Surrogate-model predictions

We ran surrogate HSE06 on Ga on O's site next to Zr on Al's site in α-Al2O3 (space group R-3c) and found that its charge-conserving binding energy for Ga_O(-1) + Zr_Al(0) → Ga_O–Zr_Al(-1) is 2.04 eV.
When the first-neighbour pair formed by a single Ni interstitial and one B atom in place of a host Ge atom in diamond-cubic Ge (space group Fd-3m) is calculated with ML-predicted HSE06, the energy gain upon B_Ge(-1) + Ni_i(0) + h⁺ → B_Ge–Ni_i(0) is 0.3 eV.
We ran ML-HSE06 on F replacing an O atom next to a Ni interstitial in monoclinic HfO2 (space group P21/c) and found that its binding energy for E_F pinned at mid-gap is -0.18 eV.
When a complex of a chromium atom at an interstitial site and a fluorine interstitial in 4H-SiC is calculated with estimated HSE06, the energy lowering upon pairing, Cr_i(+1) + F_i(-1) → Cr_i–F_i(0) is 1.06 eV.
When the In_Si-Pd_Si pair in silicon is calculated with ML-HSE06, the energy released by the reaction In_Si(0) + Pd_Si(+1) → In_Si–Pd_Si(+1) is 1.31 eV.
When substitutional P on the B sublattice next to an extra, interstitial H atom in c-BN is calculated with ML-predicted HSE06, the charge-conserving binding energy for P_B(0) + H_i(-1) → P_B–H_i(-1) is 1.74 eV.
We ran ML-estimated HSE06 on a nearest-neighbor pair of a Ga atom at an interstitial site and Fe replacing a Ga atom in alpha-GaN and found that its reaction energy gain for Fe_Ga(-1) + Ga_i(+1) → Fe_Ga–Ga_i(0) is 1.95 eV.